Learned estimates of DFT results for real and hypothetical materials:

ML-hybrid DFT (HSE06) run on CdSnF2 (space group C2/m) finished: predicted band gap = 0.00 eV